# Properties predicted by machine learning for known or invented materials (not first-principles results)

[ML-r²SCAN] LaAl4V12N3 (space group F-43m): formation energy = -0.57 eV/atom
[ML-r2SCAN+rVV10 with HSE06 band edges] cubic chromium nitride (100)/cubic sodium sulfide (110): valence band discontinuity ΔEv (positive if higher in CrN) = 1.50 eV
[ML-r2SCAN+rVV10] Sb (space group R-3m), dilute Ca solute: impurity solution energy relative to its pure element = -1.09 eV
[ML-r²SCAN] trigonal Al₅BeCo₈ (space group P3m1, No. 156): average linear thermal expansion coefficient at 300 K = 10.3 ppm/°C
[ML-r²SCAN] Sr6CuGa (space group Amm2): plasma energy = 2.02 eV
[ML-HSE] rhombohedral RuMgO₃ (space group R3̄, No. 148): high-frequency dielectric constant = 6.28
[ML-HSE06 with spin–orbit coupling] In0.8125Al0.1875As0.5Sb0.5/InAs0.75Sb0.25 on GaSb(110) (remark: this method failed a lab check): conduction band discontinuity ΔEc (positive if higher in InAs₀.₇₅Sb₀.₂₅) = -0.47 eV
[ML-HSE] rhombohedral LuLiS₂(101̄1) slab (space group R3̄m, No. 166), from the bulk band edges: ionization energy = 6.04 eV